Values estimated by a neural network (not simulated directly).

According to ML-r2SCAN, Ga at infinite dilution in Ag [P6_3/mmc, hexagonal] has an enthalpy of dissolution of the solute from its elemental form of -0.06 eV.
According to ML-r2SCAN+rVV10, monolayer phosphorene on VS2 has a rigid work of separation of 0.33 J m-2.
At the ML-r2SCAN+rVV10 level, cubic TbHg(100)/cubic CsF(110), fit 2 (remark: this method failed a lab check) shows a work of separation of 0.91 J m-2.
According to ML-r2SCAN+rVV10 with HSE06 band edges, a rhombohedral ScAlCO(01-12)/hexagonal MoSe2(0001) heterostructure, fit 2 has a valence band discontinuity ΔE_v (positive if higher in the film) of 1.10 eV.
At the ML-r2SCAN level, TbNi2P2 [I4/mmm] shows an E_f of -1.11 eV per atom.
At the ML-r2SCAN+rVV10 with HSE06 band edges level, monolayer antimonene contacted by Zn(10-10) (remark: this method failed a lab check) shows an electron injection barrier of 0.79 eV.
According to ML-r2SCAN, B at infinite dilution in bcc Au has an enthalpy of dissolution of the solute from its elemental form of 1.90 eV.
At the ML-r2SCAN+rVV10 level, RbNaB2Cl8 [R-3m, rhombohedral] shows an effective mass (holes) of 5.7 m₀.